Neural-network predictions for known or invented materials (not first-principles results)

BH₈C₇N (space group Cc)
functional: ML-DFT-r2SCAN
vibrational free energy (200 K): 201.0 meV/atom

ScPdAgSi2 (space group I-4m2)
functional: ML-DFT-r2SCAN
resistivity times mean free path along worst axis: 16.1 ×10⁻¹⁶ Ω m²

BaMgGe₂O₆ (space group C2/c), missing Ge atom (VGe), under the most favorable growth conditions for the defect
functional: ML-r2SCAN with HSE06 band edges
remark: further charges may be stable
formation energy with Fermi level at valence band top (charge -1): 6.92 eV

Sr2TaFeBN5 (space group I4/m)
functional: ML-DFT-r2SCAN
density: 6.00 g/cm³

Sc₃NiIr₂Al₃ (space group P6̄2m), (101̄1) surface plane
functional: ML-DFT-r2SCAN
tensile surface stress averaged over directions: 1.20 N/m

Sc₂NiPtO₆ (space group C2/m)
functional: ML-r2SCAN+U
universal anisotropy index: 1.26

Ca₂Zn₄GaSi₃ (space group P4̄m2)
functional: ML-DFT-r2SCAN
bulk over shear modulus: 1.85

Ba₄SrGdZn₅In (space group I4̄m2)
functional: ML-DFT-r2SCAN
absorption of a small sphere in water (700 to 1350 nm): 6.49 μm²/μm³

Rb3TlBr6 (space group P21/c)
functional: ML-r2SCAN+rVV10
cohesive energy with spin-orbit coupling: 2.66 eV/atom

MgVRhPt (space group I4̄m2)
functional: ML-DFT-r2SCAN
least unscreened plasma energy over polarisations: 2.34 eV

HfCoGe (space group Pnma)
functional: ML-DFT-r2SCAN
transverse sound speed: 2.84 km/s

Li2HgTiO4 (space group I-42m)
functional: ML-DFT-HSE06
estimated band gap with spin-orbit coupling: 3.17 eV